Approximate values from a learned model for materials that may not exist:

Y9Al3Co8Ir [Fmm2]; ML-DFT (r2SCAN); formation energy from the elements: -0.29 eV atom⁻¹
Mg(0001) bonded to YTaO4(−111) (M′-fergusonite structure); ML-r²SCAN+rVV10 with HSE06 band edges; n-type barrier height: 0.94 eV
monolayer ZrNCl on Fe(110); ML-r²SCAN+rVV10; work of adhesion W_adh for rigid separation: 0.44 J/m2
a-Bi28Te39Se33 (at.%); ML-r²SCAN+rVV10 (remark: a learned potential made the glass); formation energy: -0.15 eV atom⁻¹
CuInW2O8 [C2/c], Fe on In's site; ML-DD-RSH-CAM (remark: further charges may be stable); acceptor ionization energy (0/-): 1.16 eV
La2Lu2Cu5Ag4Rh [R-3m]; ML-DFT (r2SCAN); estimated band gap Eg: 0.00 eV
RbK2Ho(AsSe4)2 [P-3m1]; ML-DFT (r2SCAN); effective mass of holes: 0.98 m_e
Zr2Te3Se3(100) slab [Fdd2]; ML-r²SCAN+rVV10; ionisation energy: 5.04 eV
Ag2BeSnS4 [I-42m], point defect v(Be); ML-r²SCAN+rVV10 with HSE06 band edges (remark: further charges may be stable); acceptor ionization energy (0/-): 0.42 eV
amorphous Ge23Se5Bi72; ML-r²SCAN+rVV10 (remark: a learned potential made the glass); formation energy: 0.07 eV atom⁻¹
BaBe3Ni4Sb [R-3]; ML-hybrid DFT (HSE06); estimated band gap Eg: 0.00 eV
MoSi2(001) on Cu(100), fit 4; ML-r²SCAN+rVV10 (remark: this method failed a lab check); work of separation (WoS): 3.29 J/m2
Ti2VPd [P4/mmm]; ML-DFT (r2SCAN); average linear thermal expansion coefficient at 300 K: 9.3 ppm/°C
Cd4S3Se [Pmm2]; ML-r²SCAN and r²SCAN+rVV10; ion-clamped dielectric constant: 5.74
InAlN (In fraction 0.25)/InGaN (In fraction 0.6875) heterojunction on Al0.5Ga0.5N(10−10); ML-HSE06 with spin–orbit coupling (remark: this method failed a lab check); CBO (In0.6875Ga0.3125N relative to In0.25Al0.75N): -1.13 eV
LaTe/diamond(100) interface; ML-DFT (r2SCAN); interfacial energy σ: 4.16 J/m2